## SrMg5Ag2 (space group Immm)
ML-r²SCAN results
reflectance (650 nm): 79.3 %

## InPt6Zn (space group P4/mmm)
ML-r²SCAN results
reflectance (650 nm): 61.2 %

## Zr3ZnSi2NO2 (space group P4/mmm)
ML-r²SCAN results
reflectance (650 nm): 48.3 %

## Lu6As3TeS2 (space group C2/m)
ML-r²SCAN+rVV10 results
reflectance (650 nm): 15.3 %

## Rh2HfSi (space group Pnma)
ML-r²SCAN results
reflectance (650 nm): 52.4 %

## Hf3Zr3Zn2Pd24 (space group Pm)
ML-r²SCAN results
reflectance (650 nm): 55.7 %

## Hf3Zr3BSb2 (space group P-62m)
ML-r²SCAN results
reflectance (650 nm): 57.1 %

## Sr2PtAg (space group P21/m)
ML-r²SCAN results
reflectance (650 nm): 47.6 %

## YNi2Ge2 (space group P3m1)
ML-r²SCAN results
reflectance (650 nm): 47.6 %

## Mg3In2Sn2 (space group C2/m)
ML-r²SCAN results
reflectance (650 nm): 61.5 %

## Ba2GaCoPd3Se3 (space group P-4m2)
ML-r²SCAN results
reflectance (650 nm): 42.6 %

## HfFeAl3 (space group Pm-3m)
ML-r²SCAN results
reflectance (650 nm): 52.9 %

## AuRh4Ga5 (space group P4/mmm)
ML-r²SCAN results
reflectance (650 nm): 55.6 %

## Ba7In3Ni12Ag5Au3 (space group P-43m)
ML-r²SCAN results
reflectance (650 nm): 53.3 %

## InZrMnCo (space group P4/mbm)
ML-r²SCAN results
reflectance (650 nm): 51.2 %

## Mn2GaSi (space group P21/m)
ML-r²SCAN results
reflectance (650 nm): 51.7 %